Surrogate-model predictions for possibly hypothetical materials (not calculations)

With ML-r2SCAN, we obtain for Pt6Ni5Co (space group Immm, No. 71) a plasma frequency of 5.83 eV.